1. Al₀.₆₂₅Ga₀.₃₇₅As₀.₈₇₅Sb₀.₁₂₅/In₀.₂₅Al₀.₇₅P heterojunction, coherently strained to (001)-oriented Si₀.₇₈₁₂₅Ge₀.₂₁₈₇₅: ML-HSE06 with spin–orbit coupling (remark: this method failed a lab check) CBO (In₀.₂₅Al₀.₇₅P − Al₀.₆₂₅Ga₀.₃₇₅As₀.₈₇₅Sb₀.₁₂₅) -0.20 eV
2. Mn₂₄Co₅IrRu₃ [P-31m, No. 162]: ML-r2SCAN meta-GGA estimated band-gap energy 0.00 eV
3. Fm-3m HoS(100) on a Fm-3m Rb₂O(110) substrate, coincidence cell 3: ML-r2SCAN+rVV10 with HSE06 band edges (remark: this method failed a lab check; 4f levels left out) n-type barrier height 0.15 eV
4. Cu3FeGe2O8 [Pmc21]: ML-r2SCAN+U formation enthalpy -1.33 eV/atom
5. V3B4 [P-4m2], B and V on each other's sites, charge: 0: ML-r2SCAN meta-GGA antisite pair formation energy (nearby sites) 7.54 eV
6. FrPaH₂Br₈ [P-1, No. 2]: ML-r2SCAN+rVV10 estimated band-gap energy 2.29 eV
7. Te₃H₅CdCl₃N₂ [P-1, No. 2]: ML-HSE06 hybrid DFT estimated band-gap energy 2.94 eV
8. SrNiGe3 [P42/mnm], neutral Ni vacancy, Ni-rich: ML-r2SCAN meta-GGA ΔE_f 1.42 eV